ML-r2SCAN+rVV10 with HSE06 band edges predicts that a S vacancy in Tl2ZrS3 (P21/m, #11) (remark: further charges may be stable) has a transition level above valence band (0/-1) of 1.2 eV.
an ML model of a learned potential predicts that amorphous Si34Y28Mg25La13 oxide has a density of 4.1 g/cm³.
ML-r2SCAN+D3 predicts that amorphous Ge12As16Te72 (remark: a learned potential made the glass) has a formation energy of 0.1 eV/atom.
ML-r²SCAN predicts that AgPtAsS3 (P212121) has an electronic permittivity by r2SCAN of 10.
ML-HSE predicts that Ca3Al3As5 (P-1) has an electronic permittivity of 8.
ML-r²SCAN gives a neutral Rb vacancy in RbNdP4O12 (C2/c) (Rb-rich) a defect formation energy of 6.4 eV.
ML-DD-RSH-CAM predicts that a Mg dopant on an Al site in InAlTe3 (Cc, #9) (remark: further charges may be stable) has a transition level above valence band (0/-1) of 0.1 eV.
ML-r2SCAN+U predicts that Bi5FeTi3O15 (Cm, #8) (remark: without LO-TO splitting) has a top optical phonon of 791 cm-1.
ML-r²SCAN gives Ba3LaAl8 (R3m) a plasma frequency of 3.9 eV.
ML-r²SCAN gives Sc4InN2Pd (P-6m2, #187) a bulk modulus of 124 GPa.
ML-r²SCAN gives YTa on amorphous Al2O3 (remark: a learned potential made the glass) a unrelaxed work of separation of 3.4 J/m².
ML-r²SCAN gives largely disordered Al3Pt on an amorphous ZrO2 substrate (remark: a learned potential made the glass; this method failed a lab check) an effective work function of 3.6 eV.
ML-r2SCAN+rVV10 with HSE06 band edges gives TiAl (110) on CdO (100), fit 2 (remark: this method failed a lab check) an electron barrier of -1.1 eV.
ML-r2SCAN+rVV10 gives Pb (111)/Ti-terminated Ti5Si3 (10−11) (remark: this method failed a lab check) a work of separation of 2.0 J/m².
ML-r2SCAN+rVV10 gives amorphous Ba73Si15Y12 oxide (remark: a learned potential made the glass) a density of 5.2 g/cm³.
ML-r2SCAN+rVV10 gives the 1T-TaSe2/single-layer GaS junction a unrelaxed work of separation of 0.3 J/m².
ML-r2SCAN+rVV10 gives AgAuI2F2 (Imm2, #44) an estimated band gap of 0.5 eV.
ML-r²SCAN gives FeCo2As3 (Pnma, #62) a shear modulus of 90 GPa.
ML-r2SCAN+U gives MgTl2NiAt2O12 (P63mc, #186) (at T = 300 K) an isotopically pure lattice thermal conductivity of 4 W/(m K).
ML-r2SCAN+rVV10 with HSE06 band edges predicts that N vacancy in C6H4CsNSe3 (P21/c) (remark: further charges may be stable) has a transition level above valence band (0/-1) of 1.7 eV.
ML-HSE06 + spin-orbit coupling predicts that InAs/Zn0.625Mg0.375Se0.5625Te0.4375, coherently strained to (001)-oriented In0.25Al0.75Sb (remark: this method failed a lab check) has a hole barrier from the first layer into the second of 0.6 eV.
ML-r2SCAN+rVV10 with HSE06 band edges predicts that the NdOCl (001)/In2S3 (001) heterointerface (remark: 4f levels left out) has a valence offset (film less substrate) of -1.3 eV.
ML-r2SCAN+rVV10 gives WO3 (001) grown on Sm2O2S (01-11) (remark: this method failed a lab check) a work of separation of 0.6 J/m².
ML-r2SCAN+rVV10 gives a-Si0.75Ba0.25OxNy (N/(N+O) = 0.2) (remark: a learned potential made the glass) a formation energy of -2.7 eV/atom.
ML-r2SCAN+rVV10 predicts that CuCdSi3As5 (C2221) has an energy of formation of -0.1 eV/atom.
ML-r2SCAN+rVV10 predicts that a-Al0.4Ti0.31Si0.24P0.05O1.825 (remark: a learned potential made the glass) has a formation energy of -3.1 eV/atom.
ML-r²SCAN predicts that Ba6AuPd3 (P21/c) has a plasma frequency of 1.6 eV.
ML-r2SCAN+rVV10 gives IrSnAsO4 (P21/c) an estimated band gap of 0.7 eV.
ML-r²SCAN predicts that CrCo3Pd9Au10 (P212121, #19) has an energy of formation of -0.1 eV/atom.
ML-HSE06 + spin-orbit coupling gives ZnS0.4375Te0.5625/In0.125Al0.5625Ga0.3125P on Al0.4375Ga0.5625P(001) (remark: this method failed a lab check) a hole barrier from the first layer into the second of 0.7 eV.
ML-r²SCAN predicts that a-SiO2/(Be,Th)O_x/a-HfO2 (Be:Th = 50:50 in the interlayer) (remark: a learned potential made the glass; this method failed a lab check; the HfO2 is largely crystalline) has a threshold shift of -0.21 V.
ML-r2SCAN+rVV10 with HSE06 band edges predicts that the Cu2S (100)/TiCoSb (110) heterointerface has a valence offset (film less substrate) of -0.3 eV.